Task: estimate the ML-r2SCAN result for amorphous Al₂O₃ with a CdTi metal gate (remark: a learned potential made the glass; this method failed a lab check).
Answer: EWF 3.74 eV